Approximate values: calculated results with some random noise added.

Question: For Mn hopping between interstitial positions in Ge (q = +1, unpaired electrons: 4) (remark: At the lowest form or the saddle a carrier is only weakly bound, and spreads over much of the supercell), what is the migration barrier (in all three dimensions) in approximate r²SCAN? Answer: 0.41 eV.
What does approximate HSE06 give for the migration barrier (in all three dimensions) of Mo migration by the interstitial mechanism in GaAs (F-43m, zinc-blende, charge +2, unpaired electrons: 2) (remark: If the spin changes on the way, to 4 unpaired electrons, the barrier in r2SCAN could be as low as 1.17 eV; If the spin changes on the way, to 4 unpaired electrons, the barrier in HSE06 could be as low as 1.20 eV)? about 1.22 eV.
Modelling Al hopping between interstitial positions in hexagonal La2O3 (#164, q = +3) (remark: The lowest form distorts the whole of the smaller supercell, so paths through it had only the larger one's lighter search; The lowest form's or the saddle's largest moves, in the smaller cell and then in HSE06, add up to over 0.8 Å, so HSE06's value is less sure) with approximate r²SCAN, one finds that the migration barrier (within the (0 0 1) plane) is about 1.63 eV.
The table lists the approximate r²SCAN migration barrier (in all three dimensions) for Cu hopping between interstitial positions in bixbyite Sc2O3 (#206, q = +1) as 0.13 eV.
Based on approximate HSE06, the migration barrier (along [0 0 1]) for Sn migration by the vacancy mechanism in GeO2 (P42/mnm, rutile, on Ge's site, paired with a vacancy of Ge, charge -4) is estimated at about 3.19 eV.
Result for vacancy-assisted diffusion of substitutional W on Rh sites in Rh, approximate r²SCAN level, migration barrier (in all three dimensions): 2.21 eV.
The approximate HSE06 functional places the migration barrier (within the (0 0 1) plane) for Hf migration by the vacancy mechanism in La2O3 (P-3m1, hexagonal, on La's site, paired with a vacancy of La, charge -2) at 1.43 eV.
Within approximate r²SCAN, the migration barrier (in all three dimensions) for Br migration by the interstitial mechanism in GaAs (F-43m, zinc-blende, charge -1) comes to about 1.02 eV.
Based on approximate r²SCAN, the migration barrier (in all three dimensions) for vacancy-assisted diffusion of substitutional Cd on Zn sites in ZnO (q = -2) is estimated at about 0.95 eV.
The approximate HSE06 prediction for the migration barrier (along [1 2 -1]) of Ni hopping between interstitial positions in rhombohedral LaAlO3 (#167, q = +2) (remark: At the highest saddle the closed shell isn't the lowest electronic state; If the spin changes on the way, to 2 unpaired electrons, the barrier in r2SCAN could be as low as 2.36 eV; If the spin changes on the way, to 2 unpaired electrons, the barrier in HSE06 could be as low as 2.08 eV) is about 2.97 eV.
For vacancy-assisted diffusion of substitutional N on S sites in bulk 2H-WS2 (#194, q = +1), the migration barrier (within the (0 0 1) plane) expected from approximate HSE06 is 3.4 eV.
Q: What is the approximate HSE06 migration barrier (in all three dimensions) for S migration by the interstitial mechanism in In2O3 (Ia-3, bixbyite, charge +2)? A: 1.18 eV.
We consider C hopping between interstitial positions in InP (q = +2), for which the approximate HSE06 migration barrier (in all three dimensions) is about 1.1 eV.
